According to ML-r2SCAN meta-GGA, Pt2ZrAl (P63/mmc) has a Poisson's coefficient ν of 0.332. According to ML-r2SCAN+rVV10, TiAg₃KTe₄ (P-43m, no. 215) has a Poisson's coefficient ν of 0.357. At the ML-r2SCAN+rVV10 level, AgHf₄Te₃ (Cmmm, no. 65) shows a Poisson's coefficient ν of 0.309. According to ML-r2SCAN+U, In₁₁Mg₆Cl (Amm2, no. 38) has a Poisson's coefficient ν of 0.379. According to ML-r2SCAN meta-GGA, ZrScSe (Pnma, no. 62) has a Poisson's coefficient ν of 0.272. According to ML-r2SCAN meta-GGA, Pt₈Sb (I4/mmm, no. 139) has a Poisson's coefficient ν of 0.411. According to ML-r2SCAN meta-GGA, PtCuNiCo (I-4m2, no. 119) has a Poisson's coefficient ν of 0.331. At the ML-r2SCAN meta-GGA level, Zn₂AgPd₆ (Fmmm, no. 69) shows a Poisson's coefficient ν of 0.364. According to ML-r2SCAN meta-GGA, Be₄CoB₄Ru₂W₃ (R3m, no. 160) has a Poisson's coefficient ν of 0.251. According to ML-r2SCAN meta-GGA, Pd₂InSnSc₄ (R-3m, no. 166) has a Poisson's coefficient ν of 0.364. According to ML-r2SCAN meta-GGA, Y3Mg4Ga2 (C2/m) has a Poisson's coefficient ν of 0.222. At the ML-r2SCAN meta-GGA level, Pd₄NiMg₅ (P4/mmm, no. 123) shows a Poisson's coefficient ν of 0.336. According to ML-r2SCAN meta-GGA, Ga₂Ni₂Mo (C2/m, no. 12) has a Poisson's coefficient ν of 0.333. According to ML-r2SCAN meta-GGA, Zn₂Gd (Imma, no. 74) has a Poisson's coefficient ν of 0.283. According to ML-r2SCAN meta-GGA, Au₃Ga₂Al₉Ba (P4/mmm, no. 123) has a Poisson's coefficient ν of 0.308. According to ML-r2SCAN meta-GGA, AcSO₅H (P2₁/c, no. 14) has a Poisson's coefficient ν of 0.321. At the ML-r2SCAN+U level, AlMnSr₂O₆ (Fm-3m, no. 225) shows a Poisson's coefficient ν of 0.242. According to ML-r2SCAN meta-GGA, Zr2NbC2 (C2/c) has a Poisson's coefficient ν of 0.236. According to ML-r2SCAN meta-GGA, Pb₉TiScMg₅ (P4/mmm, no. 123) has a Poisson's coefficient ν of 0.390. According to ML-r2SCAN meta-GGA, InYSr (P6₃/mmc, no. 194) has a Poisson's coefficient ν of 0.215. According to ML-r2SCAN meta-GGA, Ag₆Y₂₁Se₄S₂ (C2/m, no. 12) has a Poisson's coefficient ν of 0.273. According to ML-r2SCAN meta-GGA, Ir₂AuSc₂ (C2/m, no. 12) has a Poisson's coefficient ν of 0.348. At the ML-r2SCAN meta-GGA level, Ti2GaC (P63/mmc) shows a Poisson's coefficient ν of 0.192. At the ML-r2SCAN meta-GGA level, Ga₃PdSn₂ (R-3m, no. 166) shows a Poisson's coefficient ν of 0.374. According to ML-r2SCAN meta-GGA, ScPd4Ag (F-43m) has a Poisson's coefficient ν of 0.339. According to ML-r2SCAN meta-GGA, TaIrSi (P-62m) has a Poisson's coefficient ν of 0.305. At the ML-r2SCAN meta-GGA level, Pr₃MnCu₄Si₂Sn₁₁ (I4/mmm, no. 139) shows a Poisson's coefficient ν of 0.283. According to ML-r2SCAN meta-GGA, Au₃AgMg₂ (P4/mmm, no. 123) has a Poisson's coefficient ν of 0.377. At the ML-r2SCAN+rVV10 level, Zr2Ta4Sb2Se11 (P4/mmm) shows a Poisson's coefficient ν of 0.262. At the ML-r2SCAN meta-GGA level, Au₄TmSb₂ (P4₂/mnm, no. 136) shows a Poisson's coefficient ν of 0.427. At the ML-r2SCAN+U level, VKRb₃Cl₆ (P2₁/c, no. 14) shows a Poisson's coefficient ν of 0.285. According to ML-r2SCAN meta-GGA, CrBeSm₃S₇ (P6₃, no. 173) has a Poisson's coefficient ν of 0.241.